Al5Ni2Co3 (#87) was studied in ML-r2SCAN, where its colour CIELAB (L*) equals 73.
Within ML-r2SCAN+rVV10 with HSE06 band edges, N on Se's site in RbAuSe (Cmcm) (in the growth that favours it most) (remark: further charges may be stable) is found to have a formation energy with Fermi level at valence band top (charge -1) of 5.3 eV.